Estimates, from a fitted model

For each compound: ML-estimated bulk modulus B [gigapascals]; ML-estimated formation enthalpy [eV/atom]
Hf0.95Pt0.05C0.94: 248 -1.09
NaGaB2H10: 11.6 -0.11
CeSn7Br2: 44.8 -0.61
Sb12TeRu4 [Im-3]: 96 -0.23
hexagonal AlMo2N [P6_3/mmc, hexagonal]: 217 -0.46
Ce3Sn5: 61 -0.74
AlZnPd: 126 -0.62
HoPSe4: 35.3 -0.97
Mg3Ti3Ga2O12: 158 -2.99
Sc2SnO4: 125 -3.17
Sr0.92Ba0.08O: 90 -3.04
Bi0.92Sb0.08VO4: 85 -1.96
aluminum monotelluride (AlTe): 27.9 -0.52
Sr2TiSiO6: 180 -3.39
CaTiCl6: 14.3 -2.10
Ho3IrN7 [C2221]: 177 -0.99
CaTi0.33Si1.67O5: 116 -3.28
MgNbSb: 86 -0.42
Si2HN: 39.7 -0.34
GdCoRu: 123 -0.25
Mo3Sb6.02Te0.98: 112 -0.16
monoclinic Fe(IO3)2 [P2_1, monoclinic]: 39.5 -0.69
potassium trichloride (KCl3): 11.1 -1.14
Zr3Si0.62Ge0.38C2: 165 -1.00
BaGe3Ir: 88 -0.57
Fe0.998Be0.002CO3: 118 -1.56
LaHg3PO7: 88 -1.90
CrGe5: 96 0.01
Hf3AlSi [Cmcm]: 130 -0.63
HfGe0.828Si0.092Te: 79 -0.82
monoclinic ordered Li0.5K1.5RhO3 [C2/m, monoclinic]: 56 -1.44
Na0.99Te0.01: 6.6 -0.03